# Values estimated by a neural network for possibly hypothetical materials (not calculations)

Within ML-r²SCAN shifted to the HSE06 gap, LiSbSeO6 (P-31c, no. 163) is found to have a refractive index at long wavelengths of 1.9.